Estimates from a network trained on simulations for materials that may not exist (not calculations):

amorphous aluminum zinc titanium oxide (Al₀.₈₁Zn₀.₁₄Ti₀.₀₅O₁.₄₅₅) / ML-r²SCAN+rVV10 (remark: a learned potential made the glass) / mass density (ρ): 3.44 g/cm3
Fe-B-Ta-Co metallic glass (21 at.% B, 17 at.% Ta and 16 at.% Co, balance Fe) / ML-r2SCAN (remark: a learned potential made the glass) / mass density (ρ): 10.03 g/cm3
amorphous gallium zinc hafnium oxide (Zn/(Ga+Zn+Hf) = 0.36, Hf/(Ga+Zn+Hf) = 0.09) / ML-r²SCAN+rVV10 (remark: a learned potential made the glass) / mass density (ρ): 5.82 g/cm3
a-SiTiBON (23.1 at.% Si, 10 at.% Ti, 5.4 at.% B, 35.6 at.% O and 25.8 at.% N) / ML-r²SCAN+rVV10 (remark: a learned potential made the glass) / mass density (ρ): 2.90 g/cm3
amorphous Al81Si11Hf6Y2 oxide / ML-r²SCAN+rVV10 (remark: a learned potential made the glass) / mass density (ρ): 3.63 g/cm3
amorphous zinc germanium tin oxide (Ge/(Zn+Ge+Sn) = 0.27, Sn/(Zn+Ge+Sn) = 0.21) / ML-r²SCAN+rVV10 (remark: a learned potential made the glass) / mass density (ρ): 5.52 g/cm3
amorphous Si79Ta12Cu9 / ML-r2SCAN (remark: a learned potential made the glass) / mass density (ρ): 5.49 g/cm3
a-SiAlON (25.3 at.% Si, 15.5 at.% Al, 30.2 at.% O and 29 at.% N) / ML-r²SCAN+rVV10 (remark: a learned potential made the glass) / mass density (ρ): 2.91 g/cm3
Co-P-Ga metallic glass (22 at.% P and 7 at.% Ga, balance Co) / ML-r2SCAN (remark: a learned potential made the glass) / mass density (ρ): 8.01 g/cm3
a-Al-Ga-In-O (cation ratio Al:Ga:In = 75:15:10) / ML-r²SCAN+rVV10 (remark: a learned potential made the glass) / mass density (ρ): 3.92 g/cm3
a-Te-Sb-Sn (13 at.% Sb and 7 at.% Sn, balance Te) / ML-r²SCAN+rVV10 (remark: a learned potential made the glass) / mass density (ρ): 5.91 g/cm3
amorphous silicon titanium niobium oxide (Ti/(Si+Ti+Nb) = 0.35, Nb/(Si+Ti+Nb) = 0.28) / ML-r²SCAN+rVV10 (remark: a learned potential made the glass) / mass density (ρ): 3.34 g/cm3
amorphous boron hafnium zirconium oxide (Hf/(B+Hf+Zr) = 0.28, Zr/(B+Hf+Zr) = 0.2) / ML-r²SCAN+rVV10 (remark: a learned potential made the glass) / mass density (ρ): 5.16 g/cm3
a-Ag-Se-Te-Si (29 at.% Se, 19 at.% Te and 16 at.% Si, balance Ag) / ML-r²SCAN+rVV10 (remark: a learned potential made the glass) / mass density (ρ): 6.07 g/cm3
amorphous Si69Ca25Al6 oxynitride with 5% N / ML-r²SCAN+rVV10 (remark: a learned potential made the glass) / mass density (ρ): 2.60 g/cm3
amorphous gallium magnesium zinc tin oxide (Mg/(Ga+Mg+Zn+Sn) = 0.25, Zn/(Ga+Mg+Zn+Sn) = 0.21, Sn/(Ga+Mg+Zn+Sn) = 0.09) / ML-r²SCAN+rVV10 (remark: a learned potential made the glass) / mass density (ρ): 4.99 g/cm3
a-HfYON (33 at.% Hf, 3.3 at.% Y, 49.8 at.% O and 14 at.% N) / ML-r²SCAN+rVV10 (remark: a learned potential made the glass) / mass density (ρ): 9.41 g/cm3
Fe-Zr-B metallic glass (21 at.% Zr and 10 at.% B, balance Fe) / ML-r2SCAN (remark: a learned potential made the glass) / mass density (ρ): 7.24 g/cm3
a-Se-Te-Ge-S (32 at.% Te, 22 at.% Ge and 7 at.% S, balance Se) / ML-r²SCAN+rVV10 (remark: a learned potential made the glass) / mass density (ρ): 4.60 g/cm3
amorphous silicon scandium oxide (Si₀.₉₃Sc₀.₀₇O₁.₉₆₅) / ML-r²SCAN+rVV10 (remark: a learned potential made the glass) / mass density (ρ): 2.28 g/cm3
a-Te-Sb-La-Sn (32 at.% Sb, 7 at.% La and 4 at.% Sn, balance Te) / ML-r²SCAN+rVV10 (remark: a learned potential made the glass) / mass density (ρ): 5.84 g/cm3
a-SiAlBON (27.9 at.% Si, 5.9 at.% Al, 2.9 at.% B, 51.9 at.% O and 11.4 at.% N) / ML-r²SCAN+rVV10 (remark: a learned potential made the glass) / mass density (ρ): 2.42 g/cm3
a-W-B-Mo-Ir (40 at.% B, 8 at.% Mo and 6 at.% Ir, balance W) / ML-r2SCAN (remark: a learned potential made the glass) / mass density (ρ): 15.12 g/cm3
amorphous Si54Mg30Zr16 oxynitride with 53% N / ML-r²SCAN+rVV10 (remark: a learned potential made the glass) / mass density (ρ): 3.40 g/cm3